Rough figures, taken from calculations and perturbed at random.

For the electron barrier from BN into Ca2Ta2O7 for Fd-3m Ca2Ta2O7(100) on F-43m BN(110), the approximate r2SCAN+rVV10 with HSE06 band edges value is -0.43 eV.
Turning to a rhombohedral RbDyS2 (11-20)/tetragonal tin monoxide (001) stack (remark: 4f levels left out), the approximate r2SCAN+rVV10 with HSE06 band edges electron barrier from SnO into RbDyS2 amounts to 1.02 eV.
Here the electron barrier from Se into Ba2ZnN2 for a tetragonal Ba2ZnN2 (001)/trigonal selenium (10-10) stack is given by approximate r2SCAN+rVV10 with HSE06 band edges as about -0.02 eV.
Using approximate r2SCAN+rVV10 with HSE06 band edges, we find that the electron barrier from CuAlO2 into Nd2O2Se for a trigonal neodymium oxyselenide (0001)/rhombohedral copper aluminum oxide (01-12) stack (remark: 4f levels left out) is about -0.88 eV.
The approximate r2SCAN+rVV10 with HSE06 band edges prediction for the electron barrier from GeO2 into Cu2O of a cuprite cuprous oxide (110)/tetragonal germanium dioxide (100) stack is about 2.1 eV.
With the approximate r2SCAN+rVV10 with HSE06 band edges functional, the electron barrier from MgGeP2 into Mg2NF for a L-Mg2NF (101)/chalcopyrite magnesium germanium phosphide (110) stack works out to about 0.0 eV.
Approximate r2SCAN+rVV10 with HSE06 band edges predicts the electron barrier from Ba3As2O8 into SiO2 for a silica (101) (P41212)/rhombohedral Ba3As2O8 (0001) stack to be about -0.8 eV.
Property: electron barrier from CdS into InSe; system: an indium monoselenide (0001) (P-6m2)/cubic cadmium sulfide (111)A stack; approximate r2SCAN+rVV10 with HSE06 band edges value: -1.10 eV.
The electron barrier from Ta2O5 into KHoS2 for a rhombohedral KHoS2 (10-14)/monoclinic tantalum pentoxide (100) stack (remark: 4f levels left out), according to approximate r2SCAN+rVV10 with HSE06 band edges, is about 1.1 eV.
Result for Fddd Ag2SO4(001) on P-3m1 HfSe2(0001), approximate r2SCAN+rVV10 with HSE06 band edges level, electron barrier from HfSe2 into Ag2SO4: about 1.37 eV.
